Neural-network predictions for real and hypothetical materials

With ML-r2SCAN+rVV10 with HSE06 band edges, we obtain for MnSe (100)/ZnGeAs2 (100) a valence band step from ZnGeAs2 to MnSe of -0.39 eV.
Calculations on SrO–SiO2–Sc2O3 glass (57.8 mol% SrO, 35.3 mol% SiO2, 7 mol% Sc2O3) with ML-r2SCAN (remark: a learned potential made the glass) yield an estimated Eg (with band tails) of 4.04 eV.